Machine-learning estimates for possibly hypothetical materials (not first-principles results).

| Crystal | Symmetry | Case | Theory | Remark | Result |
|---|---|---|---|---|---|
| Sr2Ca2P2O | P4mm | - | ML-r²SCAN and r²SCAN+rVV10 | - | total (electronic + ionic) dielectric constant 20.1 |
| Cd3(AsO4)2 (cadmium orthoarsenate) | R-3m | - | ML-r2SCAN | - | total (electronic + ionic) dielectric constant 16.9 |
| Al0.875Ga0.125P0.8125Sb0.1875–SiGe (18.75% Ge) heterointerface (substrate: Si0.71875Ge0.28125(001)) | - | - | ML-HSE06 with spin–orbit coupling | this method failed a lab check | conduction band offset (Si0.8125Ge0.1875 relative to Al0.875Ga0.125P0.8125Sb0.1875) -0.07 eV |
| Hg2ZnS3 | Cc | neutral Hg vacancy, Hg-rich | ML-r²SCAN+rVV10 | - | defect formation enthalpy ΔHf 2.26 eV |
| InGaAs (6.25% In)–GaAsSb (56.25% Sb) heterointerface (substrate: GaAs0.5625Sb0.4375(110)) | - | - | ML-HSE06 with spin–orbit coupling | this method failed a lab check | conduction band offset (GaAs0.4375Sb0.5625 relative to In0.0625Ga0.9375As) 0.51 eV |
| FrLiNiO2 | C2/m | - | ML-r2SCAN | - | electron effective mass 7.4 m_e |
| Ni6AuZnN2 | Fm-3m | - | ML-r2SCAN | - | shear modulus G 69 GPa |
| ordered Cu2SiSe0.5S2.5 (111) | P1 | - | ML-r2SCAN | - | ionization potential (IP) 5.23 eV |
| Sr2YGd3HfSi2O14 | C2 | - | ML-HSE06 | - | E_form -3.41 eV/atom |
| YGa3Cu5Pt3 | P3m1 | - | ML-r2SCAN | - | estimated band gap 0.00 eV |
| K solute in Ta at 550 K | - | - | ML-r2SCAN | - | intergranular segregation free energy -1.77 eV |
| Na2Fe5SiN12 | R3m | - | ML-r2SCAN | - | bulk modulus B 128 GPa |